ML estimates for materials that may not exist (not calculations):

- Y2O2S in R-3m, (0001) surface: ML-r2SCAN+rVV10 ionization potential (IP) 5.61 eV
- ZnAl2Se3S in P1, (100) surface: ML-r2SCAN+D4 ionization potential (IP) 6.24 eV
- YScZrO5 in P2_1/c, No. 14, (1 0 -2) facet: ML-r2SCAN ionization potential (IP) 6.29 eV
- CsYHgTe3 in Cmcm, No. 63, (0 1 0) facet: ML-r2SCAN ionization potential (IP) 2.80 eV
- B5C2 in Aea2, No. 41, (1 1 1) facet: ML-r2SCAN ionization potential (IP) 5.49 eV
- TlCr3S5 in C2/m, No. 12, (1 0 0) facet: ML-r2SCAN ionization potential (IP) 4.85 eV
- Zn2AlAsO6 in C2/c, (001) surface: ML-r2SCAN ionization potential (IP) 6.88 eV
- CsYTe2 in P6_3/mmc, No. 194, (10-10) facet: ML-r2SCAN+rVV10 ionization potential (IP) 4.15 eV
- NaTaS3 in R3m, No. 160, (0001) facet: ML-r2SCAN ionization potential (IP) 5.65 eV
- CsEuTeO3 in P2_1/c, No. 14, (1 0 0) facet: ML-r2SCAN+rVV10 ionization potential (IP) 2.71 eV
- Ba6P3N in R-3, No. 148, (0001) facet: ML-r2SCAN+rVV10 ionization potential (IP) 2.26 eV
- AgInNpS3 in Cmcm, No. 63, (5 3 0) facet: ML-r2SCAN+rVV10 ionization potential (IP) 5.08 eV